Estimated by a model fitted to DFT

We ran ML-r2SCAN on La in interstitial configuration in charge state +3 in ZrO2 [P42/nmc] (tetragonal) and found that its activation energy for migration is 2.24 eV. When La incorporated on the Si sublattice adjacent to vanadium at an interstitial site in beta-silicon nitride is calculated with ML-predicted hybrid DFT (HSE06), the binding energy (positive if they attract) (between neutral defects) is 3.75 eV.